Estimated by a model fitted to DFT

Within ML-estimated r2SCAN+rVV10, cubic NbO(100) on top of hexagonal NbN(10-12) is found to have a work of interfacial separation of 4.72 J/m². Within ML-estimated r2SCAN+rVV10, I4/mmm ZrH2(101) on Im-3m K(100) is found to have a work of interfacial separation of 0.46 J/m². Pnma Ru2Si(010) on Pm-3m CsHgF3(110) was studied in ML-estimated r2SCAN+rVV10 (remark: this method failed a lab check: work of separation), where its work of interfacial separation equals 1.62 J/m². R-3m LaCuO2(01-12) on P42/mnm MgH2(110) was studied in ML-estimated r2SCAN+rVV10, where its work of interfacial separation equals 0.99 J/m². Within ML-estimated r2SCAN+rVV10, tetragonal MnPd(001) on top of hexagonal MgB2(10-11) is found to have a work of interfacial separation of 3.23 J/m². TiSi2(010) (Cmcm) on top of cubic V3Sn(111) was studied in ML-estimated r2SCAN+rVV10, where its work of interfacial separation equals 3.94 J/m². an Y(0001) coating on YF3(001) (β-YF3 type) was studied in ML-estimated r2SCAN+rVV10 (remark: this method failed a lab check: a work of adhesion's change between two substrates), where its work of separation (WoS) equals 1.27 J/m². Within ML-estimated r2SCAN+rVV10, Na(110) on SiO2(100) (rutile structure) (remark: this method failed a lab check: a work of adhesion's change between two substrates) is found to have a work of separation (WoS) of 0.73 J/m². Within ML-estimated r2SCAN+rVV10, rhombohedral TlBiS2(0001) on top of antifluorite Li2O(111) is found to have a work of interfacial separation of 0.2 J/m². hexagonal Ti(10-10) on top of α-V3S(100) was studied in ML-estimated r2SCAN+rVV10, where its work of interfacial separation equals 4.39 J/m². bcc Nb(110) on top of rhombohedral Ga2O3(0001) was studied in ML-estimated r2SCAN+rVV10 (remark: this method failed a lab check: work of separation), where its work of interfacial separation equals 2.12 J/m². face-centered cubic Ag(100) on top of trigonal Sc2C(01-11) was studied in ML-estimated r2SCAN+rVV10, where its work of interfacial separation equals 1.88 J/m². Within ML-estimated r2SCAN+rVV10, hexagonal LaZn5(11-21) on top of orthorhombic Ca2Ge(100) (remark: this method failed a lab check: work of separation) is found to have a work of interfacial separation of 1.52 J/m². Within ML-estimated r2SCAN+rVV10, rhombohedral CdCl2(0001) on top of monoclinic BiVO4(110) is found to have a work of interfacial separation of 0.25 J/m². Within ML-estimated r2SCAN+rVV10, body-centered tetragonal In(101) on top of cubic ZrB12(111) is found to have a work of interfacial separation of 1.98 J/m². Fm-3m Ag(110) on P6/mmm TiB2(10-12) was studied in ML-estimated r2SCAN+rVV10, where its work of interfacial separation equals 2.53 J/m².